Learned estimates of DFT results for real and hypothetical materials (not first-principles results)

ML-DFT (r2SCAN) predicts that HfNi2Pt in P4/mmm has a DOS at the Fermi level of 0.142 per eV per atom.
ML-DFT (r2SCAN) gives Ca1 Cu8 K3 in R3m, No. 160 a DOS at the Fermi level of 0.428 per eV per atom.